Estimated by a model fitted to DFT

{"compound": "TaB2(10-12) on a BaSiF6(11-20) substrate", "method": "ML-predicted r2SCAN+rVV10", "remark": "this method failed a lab check: work of separation", "work of separation [J/m²]": 0.92}
{"compound": "Fd-3m YPt2(110) on P213 RhSi(110)", "method": "ML-predicted r2SCAN+rVV10", "work of separation [J/m²]": 3.3}
{"compound": "Ta2Ni(110) on a PdTe(10-10) substrate", "method": "ML-predicted r2SCAN+rVV10", "work of separation [J/m²]": 3.27}
{"compound": "Be(0001)/Zr-terminated SrZrO3(010) (orthorhombic perovskite type) interface", "method": "ML-predicted r2SCAN+rVV10", "remark": "this method failed a lab check: a work of adhesion's change between two substrates", "work of separation [J/m²]": 1.22}
{"compound": "YbIn(100) on a Pd2Ge(11-21) substrate", "method": "ML-predicted r2SCAN+rVV10", "work of separation [J/m²]": 2.57}
{"compound": "Cmcm TiSi2(010) on P4/nmm Ta2Se(001)", "method": "ML-predicted r2SCAN+rVV10", "work of separation [J/m²]": 1.16}
{"compound": "Pt(111)/HfC(110) (rock salt type) interface", "method": "ML-predicted r2SCAN+rVV10", "remark": "this method has passed no lab check, and failed one on pairs that react", "work of separation [J/m²]": 5.06}
{"compound": "LaCuO3(11-20) on an Al(100) substrate", "method": "ML-predicted r2SCAN+rVV10", "work of separation [J/m²]": 4.14}
{"compound": "Cu3Al(100) on a SrPd5(11-21) substrate", "method": "ML-predicted r2SCAN+rVV10", "work of separation [J/m²]": 3.21}
{"compound": "Fd-3m YNi2(111) on P4/nmm TaMoN(001)", "method": "ML-predicted r2SCAN+rVV10", "work of separation [J/m²]": 2.3}
{"compound": "PtSi(011) on a Ta2O5(111) substrate", "method": "ML-predicted r2SCAN+rVV10", "remark": "this method failed a lab check: work of separation", "work of separation [J/m²]": 1.24}
{"compound": "Ir(001)/Si-terminated RuSi(111) (caesium chloride type) interface", "method": "ML-predicted r2SCAN+rVV10", "remark": "this method has passed no lab check, and failed one on pairs that react", "work of separation [J/m²]": 4.87}
{"compound": "IrO2(100) on a CoGa(110) substrate", "method": "ML-predicted r2SCAN+rVV10", "work of separation [J/m²]": 2.72}
{"compound": "P63/mmc Ti(10-11) on R-3m MgCN2(11-20)", "method": "ML-predicted r2SCAN+rVV10", "remark": "this method failed a lab check: work of separation", "work of separation [J/m²]": 2.33}
{"compound": "Pm-3m Ba3SnO(111) on P4/mmm NbRu(101)", "method": "ML-predicted r2SCAN+rVV10", "work of separation [J/m²]": 2.22}
{"compound": "P63/mmc Pt2B(0001) on Cmcm CrB(111)", "method": "ML-predicted r2SCAN+rVV10", "work of separation [J/m²]": 3.53}